ML estimates:

[ML-DFT-r2SCAN] La₂C₂N (I4₁/amd): heat of formation = -0.75 eV per atom